All results below come from a machine-learned surrogate that estimates what the named method would give; none is a calculation or measurement. Some random noise has been added.

Applied to interstitial Cr at the interface that Si(001) forms with amorphous Al0.6Nd0.4O1.5 (remark: an idealized interface; a learned potential made the glass), ML-r2SCAN gives the segregation energy per atom (most stable interface position minus a position inside the semiconductor) as about 0.2 eV.
ML-r2SCAN | Al on a host lattice site in the interfacial region of Y3Si5/SiGe(110) (remark: an idealized interface) | segregation energy | -0.79 eV
With the ML-r2SCAN functional, the dopant segregation energy (best interface site relative to the semiconductor interior, negative if the interface is preferred) for the Au interstitial at the interface of LaGe on Si(001) (remark: an idealized interface) works out to -2.41 eV.
Result for P on a host lattice site at the interface of Lu on Si(001) (remark: an idealized interface), ML-r2SCAN level, segregation energy (best interface site versus semiconductor bulk, negative values favour pile-up): -1.1 eV.
Going by ML-r2SCAN, the interfacial dopant segregation energy for As on a host lattice site in the interfacial region of Sc (hcp)/Ge(110) (remark: an idealized interface) should be about -1.8 eV.
Here the segregation energy (best interface site versus semiconductor bulk, negative values favour pile-up) for interstitial Pd at the boundary between Si(001) and a film of Pd3B (remark: an idealized interface) is given by ML-r2SCAN as -2.0 eV.
Note on Al substituting for Si sitting between the amorphous CaO film and the Si(001) surface (remark: an idealized interface; a learned potential made the glass): segregation energy (energy change on moving the dopant from inside the semiconductor to its most stable interface site) with ML-r2SCAN is -0.7 eV.
